Machine-learning estimates, not calculations

[surrogate HSE06] monoclinic HfO2 (space group P21/c), S-on-O substitution with a single Cd atom replacing Hf as its nearest neighbour (remark: shallow levels aren't counted): +4/+2 ionization level above the VBM = 1.36 eV